Provenance: each value below was estimated by a machine-learned model emulating the named method, and none was calculated or measured. Some random noise has been added.

The estimated r2SCAN value of the segregation energy (negative when the best interface site is more stable than a site inside the semiconductor) for substitutional P at the Mo3Ge/Ge(001) interface (remark: an idealized interface) is about -1.86 eV.
The estimated HSE06 binding energy for a complex of the F_O substitutional defect and the C-on-O substitution at nearest-neighbour separation in Al2O3 (C2/m) (remark: all defects neutral) is 3.1 eV.
The neutral-state binding energy that estimated HSE06 assigns to F at an interstitial site captured by the O vacancy in wurtzite BeO is 12.12 eV.
We report the estimated HSE06 defect-pair binding energy for a single B interstitial paired with Ni at a site normally held by Si at nearest-neighbour distance in SiGe (remark: all defects neutral) as 3.4 eV.
